These calculated values have been blurred a little, so none is exact.

In this work, the three-dimensional migration energy for migration of the B interstitial in bixbyite Sc2O3 (Ia-3, +3 charge state) at the approximate r2SCAN meta-GGA level is about 2.24 eV.
For migration of the H interstitial in ordered zinc-blende InGaAs2 (P-4m2, +1 charge state), approximate r2SCAN meta-GGA gives the migration barrier along [0 1 0] as about 0.97 eV.
Note on Ga migration by the interstitial mechanism in Al2O3 (C2/m, θ-phase, charge +1): migration barrier along [0 1 0] with approximate HSE06 hybrid DFT is about 0.73 eV.
For reference, the approximate HSE06 hybrid DFT three-dimensional migration energy for migration of the Mo interstitial in diamond-cubic Ge (Fd-3m, neutral) (remark: At the highest saddle the closed shell isn't the lowest electronic state; If the spin changes on the way, to 2 unpaired electrons, the barrier in r2SCAN in the smaller cell could be as low as 0.80 eV; If the spin changes on the way, to 4 unpaired electrons, the barrier in r2SCAN could be as low as 0.80 eV; If the spin changes on the way, to 4 unpaired electrons, the barrier in HSE06 could be as low as 0.87 eV) is 1.63 eV.
Based on approximate r2SCAN meta-GGA, the migration energy in the (0 0 1) plane for K migration by the interstitial mechanism in BeO (P63mc, wurtzite, charge +1) is estimated at about 1.29 eV.
According to approximate HSE06 hybrid DFT, the three-dimensional migration energy for Ru migration by the interstitial mechanism in In2O3 (Ia-3, bixbyite, charge +2) (remark: At the highest saddle the closed shell isn't the lowest electronic state; If the spin changes on the way, to 2 unpaired electrons, the barrier in r2SCAN could be as low as 2.16 eV) equals 2.48 eV.
The approximate HSE06 hybrid DFT data give the migration energy in the (0 0 1) plane for migration of the Si interstitial in corundum Al2O3 (R-3c, neutral) as about 2.31 eV.
The predicted three-dimensional migration energy for migration of the Sn interstitial in zinc-blende ZnS (F-43m, +2 charge state) (remark: In r2SCAN a form with the displaced host atom further from the guest, or the host further rearranged, lies up to 0.2 eV below the lowest compact form), using approximate r2SCAN meta-GGA, is 0.19 eV.
Approximate HSE06 hybrid DFT puts the three-dimensional migration energy for Ag migration by the interstitial mechanism in CaF2 (Fm-3m, fluorite-type, charge +1) (remark: r2SCAN's barrier changed by -0.33 eV from the smaller supercell to the larger, so it may not be converged in the cell's size) at 2.1 eV.
